ML-r²SCAN gives rhenium dissolved at low concentration in body-centered cubic Mo a heat of solution from its element of 0.10 eV.

ML-r²SCAN+rVV10 gives HfSr2S4(101) surface (space group No. 11) (from the bulk band edges) an ionization potential of 5.36 eV.

ML-r²SCAN+rVV10 with HSE06 band edges predicts that the RhTe2–1L PbI2 interface (remark: this method failed a lab check) has an electron barrier of 0.78 eV.

ML-r²SCAN gives Ca8Ti7Mn2Hg8Ge7O48 (space group P-1) a mean electron effective mass of 2.24 electron masses.